Properties predicted by machine learning for real and hypothetical materials (not simulated directly)

Formula; Symmetry; Functional; Estimated bandgap [eV]
Sr2LaScO5; P4/mmm; ML-r²SCAN; 2.75
tetragonal Fe7SnS8; P-42_1m, No. 113; ML-r²SCAN; 0.17